Machine-learning estimates, not calculations

ML-predicted HSE06 run on bixbyite Y2O3, B atom at an interstitial site in the +1 charge state finished: migration enthalpy = 1.57 eV
ML-predicted HSE06 run on rhombohedral LaAlO3, one Be atom in an interstitial position and the Ge-on-La substitution side by side (remark: shallow levels aren't counted) finished: transition level above valence band (+1/-1) = 4.33 eV
surrogate HSE06 run on zinc-blende SiGe (F-43m), 1NN complex of one N atom in an interstitial position with Sn substituting for Ge, an ordered alloy (remark: shallow levels aren't counted) finished: ε(0/-1) above the valence band maximum = 0.62 eV
ML-estimated HSE06 run on InGaZnO4 (P2/m), nearest-neighbor pair of P in place of one Ga atom and Hf at an In site, an ordered alloy (remark: shallow levels aren't counted) finished: +3/+1 level relative to the VBM = 2.64 eV
ML-HSE06 run on wurtzite AlN (P63mc), Li substituting for Al and Nb substituting for Al on neighbouring sites finished: binding energy (positive if they attract) (Li_Al(-2) + Nb_Al(+2) → Li_Al–Nb_Al(0)) = 2.39 eV
surrogate HSE06 run on Hf0.5Zr0.5O2 in hafnia's polar orthorhombic form, with Hf and Zr in alternate (001) planes, C_i-Cu_i pair (remark: shallow levels aren't counted) finished: +1/-1 charge-state transition energy above the VBM = 3.45 eV
ML-estimated r2SCAN run on β-Si3N4, mobile interstitial Pt with charge +2 finished: migration barrier = 0.64 eV
estimated HSE06 run on polar orthorhombic HfO2, N_O-V_O complex finished: pair binding energy (N_O(-1) + v_O(0) → N_O–v_O(-1)) = 0.12 eV
ML-HSE06 run on AlAs (F-43m), C migration by the vacancy mechanism, zinc-blende, on As's site, paired with a vacancy of As, charge +2 finished: migration barrier = 2.39 eV
ML-estimated HSE06 run on wurtzite GaN, W on the Ga site paired with a Mn interstitial finished: binding energy at E_F = the valence band's top = -2.97 eV
ML-estimated HSE06 run on 3C-SiC, nearest-neighbor pair of a Si vacancy and Cl substituting for C finished: energy released by the reaction Cl_C(+1) + v_Si(-1) → Cl_C–v_Si(0) = 5.05 eV
ML-HSE06 run on monoclinic ZrO2 (P21/c), nearest-neighbor pair of a Ge atom occupying a Zr site and Ba in place of one Zr atom (remark: shallow levels aren't counted) finished: -2/-4 level relative to the VBM = 4.3 eV
ML-HSE06 run on zinc-blende GaSb, interstitial Pd atoms with charge 0 finished: kinetic barrier to long-range diffusion = 0.25 eV
surrogate HSE06 run on hafnon (HfSiO4), V_Si-Mn_i complex finished: fixed-charge binding energy for v_Si(0) + Mn_i(+3) → v_Si–Mn_i(+3) = 4.18 eV
ML-estimated HSE06 run on silicon, Sn on Si's site next to interstitial Fe finished: reaction energy gain for Sn_Si(0) + Fe_i(0) → Sn_Si–Fe_i(0) = -0.01 eV
ML-estimated HSE06 run on rock-salt MgO, B_Mg-Cl_i complex finished: binding energy (positive if they attract) (B_Mg(-1) + Cl_i(-1) → B_Mg–Cl_i(-2)) = 1.95 eV